- Si(111) with a ScPd overlayer, with segregated Cl: ML-r²SCAN interface energy -0.28 J/m²
- ZnO(0001) with a Lu overlayer: ML-r²SCAN interface energy -7.10 J/m²
- Si(110) with a Hf2Pd overlayer, with segregated Ga: ML-r²SCAN interface energy 0.31 J/m²
- Cr on InAlP2(001): ML-r²SCAN interface energy 1.09 J/m²
- SrGe on O-terminated diamond(111): ML-r²SCAN interface energy -4.72 J/m²
- 4H-SiC(0001) with a Hf3Rh5 overlayer: ML-r²SCAN interface energy 1.57 J/m²
- InP(110) with a Zn overlayer: ML-r²SCAN interface energy 0.59 J/m²
- CdTe(001) with a Ti2Ga overlayer: ML-r²SCAN interface energy 0.48 J/m²
- BeTe(001) with an OsB2 overlayer: ML-r²SCAN interface energy 1.94 J/m²
- ZnO(000-1) with a TiAl3 overlayer: ML-r²SCAN interface energy -3.46 J/m²
- CdS(0001) with an YSn3 overlayer: ML-r²SCAN interface energy -0.83 J/m²
- GaSb(100) with an ErAs overlayer: ML-r²SCAN interface energy 0.74 J/m²
- diamond(100) with a C49-TiSi2 overlayer: ML-r²SCAN interface energy 3.39 J/m²
- Ge(110) with a Hf2Ga3 overlayer: ML-r²SCAN interface energy 0.79 J/m²
- GaSb(100) with a Ti5Si3 overlayer: ML-r²SCAN interface energy 0.90 J/m²
- YGa2 on Si(111), with segregated Ag: ML-r²SCAN interface energy 0.68 J/m²
- GaAs(100) with an YPt3 overlayer: ML-r²SCAN interface energy 0.24 J/m²
- MoRh3 on β-Ga2O3(100): ML-r²SCAN interface energy 2.42 J/m²
- β-Ga2O3(-201) with a Fe3Si overlayer: ML-r²SCAN interface energy 1.74 J/m²
- In on BP(001): ML-r²SCAN interface energy 0.79 J/m²
- c-BN(110) with a MoNi3 overlayer: ML-r²SCAN interface energy 3.96 J/m²
- Si(110) with an YPb3 overlayer: ML-r²SCAN interface energy 0.51 J/m²
- TaSn2 on AlN(0001): ML-r²SCAN interface energy 2.02 J/m²
- Si(100) with an YSb overlayer, with segregated Be: ML-r²SCAN interface energy 1.00 J/m²